Rough figures, taken from calculations and perturbed at random.

Turning to P_Si in the film at the a-Ti0.50Si0.50/Si interface (wide sample 7, site 23, coordination: 7 Ti, 2 Si), the approximate r²SCAN (Ansatz, on VASP's structure, force limit: 0.01) E_seg relative to the bulk amounts to about -0.65 eV.
Going by approximate HSE06 with spin–orbit coupling, the E_seg relative to the bulk for the sulfur dopant occupying silicon site 3 (surrounded by 4 Si) in atomic plane 3 of wide sample 6 of an amorphous Ti0.50(Si,Ge)0.50 contact to Si0.5Ge0.5 should be -0.86 eV.
For the E_seg relative to the bulk for the Sb dopant occupying Si site 3 in plane 2 of an amorphous Ti0.50Si0.50 contact to Si (2 Ti and 4 Si nearest neighbors, sample 14), the approximate r²SCAN (VASP, relaxed, spin orbit: False) value is -0.78 eV.
The value we adopt for the approximate r²SCAN (Ansatz, unrelaxed, k points: 4) E_seg relative to the bulk of the B dopant occupying Si site 4 in plane 2 of an amorphous Ti0.50Si0.50 contact to Si (3 Ti and 3 Si nearest neighbors, sample 14) is -0.95 eV.
The entry for P_Si in the film at the a-Ti0.50Si0.50/Si interface (wide sample 5, site 19, coordination: 7 Ti, 2 Si) records the approximate r²SCAN (Ansatz, unrelaxed, k points: 3) E_seg relative to the bulk as -0.69 eV.
With approximate r²SCAN (Ansatz, on VASP's structure), the E_seg relative to the bulk for phosphorus incorporated in the film on the silicon site surrounded by 6 titanium and 1 silicon atoms (site 13) in sample 8 of silicon contacted with amorphous Ti0.50Si0.50 is about -1.42 eV.
Approximate HSE06 with spin–orbit coupling puts the E_seg relative to the bulk for As_Si at the a-Ni0.50(Si,Ge)0.50/Si0.5Ge0.5 contact (sample 4, plane 2, site 1, neighbours: 3 Ge, 1 Si) at about -1.46 eV.
The approximate HSE06 with spin–orbit coupling number for the E_seg relative to the bulk of Ga for Si in plane 3 (site 1, with 4 Si as neighbours) at a contact of amorphous Ti0.50Si0.50 on Si, wide sample 6 is about -0.7 eV.
Based on approximate r²SCAN (VASP, relaxed), the E_seg relative to the bulk for B for Si in plane 4 (site 2, with 4 Si as neighbours) at a contact of amorphous Hf0.50Si0.50 on Si, sample 1 is estimated at -0.5 eV.
Approximate HSE06 with spin–orbit coupling E_seg relative to the bulk for substitutional As on Si site 4 (1 Ni, 2 Ge and 2 Si neighbors) in plane 2 of the amorphous Ni0.50(Si,Ge)0.50/Si0.5Ge0.5 interface (sample 4): -1.12 eV.
The short answer is that the approximate HSE06 with spin–orbit coupling E_seg relative to the bulk for a-Ti0.50(Si,Ge)0.50/Si0.5Ge0.5 interface model 22 with As_Ge in plane 4 (site 3, first shell of 2 Ge and 2 Si) is -0.53 eV.
Approximate r²SCAN (VASP, relaxed) puts the E_seg relative to the bulk for S in a void on the film side of the a-Ti0.50Si0.50/Si interface (sample 1, site 2, coordinated by 1 Ti and 4 Si) at -2.69 eV.
Within approximate HSE06 (VASP, unrelaxed, k points: 2), the E_seg relative to the bulk for P substituting for Si in atomic layer 1 of the interface between amorphous Ti0.50(Si,Ge)0.50 and Si0.5Ge0.5 (site 3, coordinated by 4 Ti and 2 Si, sample 6) comes to about -1.28 eV.
The approximate r²SCAN (VASP, relaxed, force limit: 0.01, spin orbit: False) result for the E_seg relative to the bulk of the In dopant occupying Si site 4 in plane 2 of an amorphous Hf0.50Si0.50 contact to Si (2 Hf and 4 Si nearest neighbors, sample 3) is about -1.93 eV.
The entry for substitutional P on Si site 2 (2 Ti, 2 Ge and 2 Si neighbors) in plane 1 of the amorphous Ti0.33(Si,Ge)0.67/Si0.5Ge0.5 interface (sample 4) records the approximate r²SCAN (VASP, relaxed) E_seg relative to the bulk as -1.19 eV.
[approximate HSE06 with spin–orbit coupling] The E_seg relative to the bulk for the C dopant occupying Si site 3 in plane 1 of an amorphous Y0.33Si0.67 contact to Si (2 Y and 3 Si nearest neighbors, sample 2) is -0.31 eV.
